Estimated by a model fitted to DFT

crystalline InGaZnO4, with Ga and Zn ordered in rows, Al on the Zn site next to Ca in place of one Ga atom by ML-predicted HSE06 → binding energy (positive if they attract) (between neutral defects) 2.9 eV
ferroelectric orthorhombic HfO2, Fe in place of one Hf atom next to a V_Hf vacancy by surrogate HSE06 → defect-pair binding energy for Fe_Hf(-1) + v_Hf(-4) → Fe_Hf–v_Hf(-5) -0.4 eV
monoclinic ZrO2, 1NN complex of Nb substituting for Zr with the W-on-Zr substitution by estimated HSE06 (remark: shallow levels aren't counted) → transition level above valence band (+1/0) 3.78 eV
diamond, 1NN complex of interstitial Ni with Al occupying one C site by estimated HSE06 → binding energy with the Fermi level at mid-gap 1.52 eV
β-Ga2O3, nickel interstitial beside a Na_Ga substitution by ML-estimated HSE06 (remark: shallow levels aren't counted) → ε(+1/0) − E_V 0.79 eV
alpha-Al2O3 [R-3c], B on Al's site next to interstitial Be by estimated HSE06 → fixed-charge binding energy (q = 0) 2.02 eV
wurtzite GaN, Si_Ga substitutional defect adjacent to a vacancy on the Ga sublattice by surrogate HSE06 → binding energy (positive if they attract) (Si_Ga(+1) + v_Ga(-1) → Si_Ga–v_Ga(0)) 0.89 eV
zinc-blende BN, substitutional Mg on the B sublattice paired with a F atom at an interstitial site by estimated HSE06 → binding energy (positive if they attract) (Mg_B(-1) + F_i(+1) → Mg_B–F_i(0)) 2.22 eV
hafnon, HfSiO4, F on O's site next to Mg on Hf's site by ML-HSE06 → binding energy of the complex formed via F_O(+1) + Mg_Hf(0) → F_O–Mg_Hf(+1) 0.68 eV
C-type Y2O3, Cd-on-Y substitution next to a single Zn atom replacing Y by surrogate HSE06 (remark: shallow levels aren't counted) → ε(-2/-4) measured down from the conduction band edge 0.08 eV
quartz (SiO2) [P3221], Na_Si substitution beside substitutional I on the O sublattice by ML-predicted HSE06 → pair binding energy at total charge +2 5.32 eV
rutile GeO2 [P42/mnm], first-neighbour pair formed by Ca on the Ge sublattice and Br at a site normally held by O by surrogate HSE06 (remark: shallow levels aren't counted) → E_C − ε(+1/0) 2.78 eV